Estimates, from a fitted model

Columns: ML-estimated refraction index; ML-estimated average atomic volume [Å³/atom]; ML-estimated Debye temperature Θ_D [K]; ML-estimated ε_0
Cs6WS3Br6 1.76, 39, 106, 5.7
Ba10O(AsO4)6 1.78, 15.9, 330, 14.9
copper selenate 1.87, 12.3, 341, 8.0
Ca1.03Mn0.84Sr0.115Fe0.015C2Te0.06O5.94 1.70, 11.5, 474, 8.2
ZnH4NF3 1.46, 8.7, 387, 6.4
KC2Cl2F 1.58, 20, 195, 4.66
Mn6Nb5Fe3Bi2O26 2.41, 11.9, 436, 33.0
KSNO2 1.56, 17.5, 246, 5.1
CP3N4F7 1.42, 14.3, 236, 3.66
MgH4O2F2 1.41, 8.6, 499, 5.4
K2Mg2(SeO4)3 1.60, 14.3, 360, 6.7
Rb3PtBr5 1.75, 36, 123, 5.4
HGdI4O12 1.98, 14.6, 238, 10.4
Zn0.986Te0.755As0.0777Sb0.1813 (space group F-43m, #216) 3.05, 27, 234, 11.7
K2CuBr4(H2O)2 1.72, 19.2, 184, 5.6
CsSb0.9Nb0.1O3 1.80, 18.2, 270, 10.5
GeAs2H14Ti4O6 2.13, 10.3, 372, 9.9
Sr2Ce2V2SiO12 1.92, 13.9, 417, 12.8
Tl2NiS2O14H12 1.62, 10.9, 272, 7.9
AgAl(SO4)2 1.64, 11.8, 428, 7.5
Y4Ti3O12 2.26, 11.7, 583, 48.2
Rb2Ni2(AsO4)3 1.77, 14.8, 330, 7.7
Ba3Sc4O9 2.04, 14.7, 451, 26.9
Ba0.94Mg0.06BAsF10 1.33, 14.9, 228, 4.57
Fe2H8S3N2O12 1.64, 9.9, 394, 6.4
Sb0.8Cl0.2F3 1.55, 16.6, 209, 10.0
Ho2Zn2TeO4 2.39, 15.7, 300, 17.3
Lu4Si3Ni3S15 2.63, 19.5, 295, 12.9
PrSiLaO5 1.91, 14.1, 421, 15.1
chalcopyrite As2GeMg 3.24, 24, 296, 12.2
Li4Ca4Lu2W6O27 1.97, 12.3, 364, 12.9
Fe2SiO5 2.14, 10.8, 602, 13.9